Rough figures, taken from calculations and perturbed at random

Q: What does approximate HSE06 give for the N-C pair (N$_\text{C}$–C$_\text{i}$) in cubic diamond (C)?
A: The E(0/1-) - E$_{VBM}$ is 3.99 eV.

Task: estimate the approximate r²SCAN result for vanadium migration by the vacancy mechanism in TaN [P-6m2] (WC-type, on Ta's site, paired with a vacancy of Ta).
Answer: migration energy in the (0 0 1) plane 3.71 eV

Task: estimate the approximate HSE06 result for the Ti-vacancy pair (Ti$_\text{Si}$–V$_\text{Si}$) in 4H-CSi (remark: Ti_Si–v_Si(0) can rearrange into a lower defect; Ti_Si–v_Si(-1) can rearrange into a lower defect; Ti_Si–v_Si can rearrange into a lower defect).
Answer: E(0/1-) - E$_{VBM}$ 1.28 eV

Task: estimate the approximate HSE06 result for the Cl-F pair (Cl$_\text{S}$–F$_\text{S}$) in 2H-MoS$_{2}$ [#194].
Answer: pairing energy (energy released on pairing) for neutral pair from neutral constituents 0.3 eV

Q: What does approximate r²SCAN give for vacancy-assisted diffusion of substitutional In on Al sites in corundum Al$_{2}$O$_{3}$ (charge state -3)?
A: The migration barrier for 3D percolation is 2.12 eV.

Task: estimate the approximate HSE06 result for the Ti-Li pair (Ti$_\text{Hf}$–Li$_\text{i}$) in m-HfO$_{2}$.
Answer: E(2+/1+) - E$_{VBM}$ 0.61 eV

Task: estimate the approximate HSE06 result for the Al-vacancy pair (Al$_\text{Zn}$–V$_\text{Zn}$) in zinc selenide (ZnSe) (remark: the host may rearrange around Al_Zn–v_Zn(+1)).
Answer: E$_{CBM}$ - E(1+/0) 1.91 eV

Task: estimate the approximate HSE06 result for the Si-Zn pair (Si$_\text{In}$–Zn$_\text{In}$) in cubic In$_{2}$O$_{3}$.
Answer: pairing energy (energy released on pairing) for (Si$_\text{In}$–Zn$_\text{In}$)[1+] formed from Si$_\text{In}$[1+] + Zn$_\text{In}$[0] 0.68 eV